Calculated results with some random noise added

Crystal	Space group	System	Functional	Trap level Et − Ev (+1/+2) [eV]
monoclinic HfO₂	P2₁/c, No. 14	complex formed by O-site F and Hf-site Nb	approximate HSE06	3.37